Estimates for ideal, clean interfaces

At the ML-predicted r2SCAN+rVV10 level, the Ta2N (0001)/HoTl (110) interface shows a work of separation (WoS) of 3.4 J/m².

According to ML-predicted r2SCAN+rVV10, Im-3m Nb(100) on Pbcn V2C(010) has a work of separation (WoS) of 4.6 J/m².

At the ML-predicted r2SCAN+rVV10 level, Fm-3m Au(100) on I4mm Pb2ZrTiO6(100) [perovskite (110)] (remark: this method failed a lab check: work of separation) shows a work of separation (WoS) of 0.9 J/m².

At the ML-predicted r2SCAN+rVV10 level, the BPO4 (100)/LiI (100) interface shows a work of separation (WoS) of 0.3 J/m².

At the ML-predicted r2SCAN+rVV10 level, the YOF (0001) (rhombohedral oxyfluoride structure)–Ag (001) interface (remark: this method failed a lab check: a work of adhesion's change between two substrates) shows an interfacial cleavage energy of 0.5 J/m².

According to ML-predicted r2SCAN+rVV10, the MoSi2 (001)/TiH2 (101) interface has a work of separation (WoS) of 2.4 J/m².

At the ML-predicted r2SCAN+rVV10 level, the ZnGa2O4 (100)/ZnAl2Te4 (100) interface shows a work of separation (WoS) of 1.3 J/m².

At the ML-predicted r2SCAN+rVV10 level, the TaB (001)/tetragonal GeO2 (100) interface (remark: this method failed a lab check: work of separation) shows a work of separation (WoS) of 2.7 J/m².

At the ML-predicted r2SCAN+rVV10 level, Zr(0001) on Pt-ended PtCoO2(0001) (delafossite structure) (remark: this method has passed no lab check, and failed one on pairs that react) shows an interfacial cleavage energy of 6.9 J/m².

At the ML-predicted r2SCAN+rVV10 level, Fm-3m Ag(100) on I4/mmm Pt2Si(101) shows a work of separation (WoS) of 2.3 J/m².

According to ML-predicted r2SCAN+rVV10, the Mg4Ta2O9 (0001)/CaCd2As2 (0001) interface has a work of separation (WoS) of 0.8 J/m².

According to ML-predicted r2SCAN+rVV10, the Ta2Si (112)/BaMg2As2 (0001) interface (remark: this method failed a lab check: work of separation) has a work of separation (WoS) of 1.8 J/m².

According to ML-predicted r2SCAN+rVV10, the C-ended Ti3AlC (111) (antiperovskite structure)–Os (0001) interface (remark: this method has passed no lab check, and failed one on pairs that react) has an interfacial cleavage energy of 5.8 J/m².

According to ML-predicted r2SCAN+rVV10, the Nb5N6 (10-10)/MgS (100) interface (remark: this method failed a lab check: work of separation) has a work of separation (WoS) of 1.7 J/m².

According to ML-predicted r2SCAN+rVV10, the Mg2Si (111)/NiTiO3 (0001) interface has a work of separation (WoS) of 2.1 J/m².

According to ML-predicted r2SCAN+rVV10, the LuN (100)/MgWO4 (110) interface has a work of separation (WoS) of 1 J/m².

According to ML-predicted r2SCAN+rVV10, the FeNi3 (100)/AuZn (100) interface has a work of separation (WoS) of 3.7 J/m².

According to ML-predicted r2SCAN+rVV10, the Ru7B3 (11-20)/HfMo2 (110) interface has a work of separation (WoS) of 5.7 J/m².

According to ML-predicted r2SCAN+rVV10, the Sc3InN (110)/DyNiSb (110) interface (remark: this method failed a lab check: work of separation) has a work of separation (WoS) of 2.4 J/m².

According to ML-predicted r2SCAN+rVV10, the VB (010)/In (001) interface has a work of separation (WoS) of 3 J/m².

At the ML-predicted r2SCAN+rVV10 level, Fddd TiGe2(010) on Fm-3m ScS(100) shows a work of separation (WoS) of 1.1 J/m².

According to ML-predicted r2SCAN+rVV10, the SrTl (111)/TeO3 (01-12) interface (remark: this method failed a lab check: work of separation) has a work of separation (WoS) of 4.2 J/m².

At the ML-predicted r2SCAN+rVV10 level, the Tl2PtCl6 (110)/AlF3 (10-14) interface shows a work of separation (WoS) of 0.6 J/m².

At the ML-predicted r2SCAN+rVV10 level, the CoGa (110)/KNO3 (11-20) interface (remark: this method failed a lab check: work of separation) shows a work of separation (WoS) of 0.5 J/m².